MnTi$_{7}$Si$_{8}$O$_{28}$ [P1]
functional: ML-r2SCAN+U
hole effective mass: 25.6 mₑ

Sc2Ni3Au2 [C2/m]
functional: ML-r2SCAN
shear modulus μ: 46.6 GPa

glassy P$_{0.15}$Te$_{0.85}$
functional: ML-r2SCAN
remark: a learned potential made the glass
zero-frequency dielectric constant: 37.3

a-SiO$_{2}$/TiO_x/a-HfO$_{2}$
functional: ML-r2SCAN
remark: a learned potential made the glass; this method failed a lab check; the HfO2 is largely crystalline
V$_{th}$ shift: -0.090 V

NaZrMgGeN$_{3}$(001) [C2/m]
functional: ML-r2SCAN
E$_{surf}$: 0.64 J/m²

ZnSe/Cd$_{0.0625}$Zn$_{0.9375}$Se heterostructure on Si(001)
functional: ML-HSE06 with spin–orbit coupling
remark: this method failed a lab check
conduction band offset E$_{c}$(Zn$_{0.9375}$Cd$_{0.0625}$Se) − E$_{c}$(ZnSe): -0.05 eV

Os3Pt19Cu2Sn12 [P-42m], (113) surface
functional: ML-RPBE
energy of carbon adsorption with the revised Perdew–Burke–Ernzerhof (RPBE) functional: 2.23 eV

K(110) on top of corundum-type Al$_{2}$O$_{3}$(01$\bar{1}$2)
functional: ML-r2SCAN+rVV10 with HSE06 band edges
electron Schottky barrier: 2.75 eV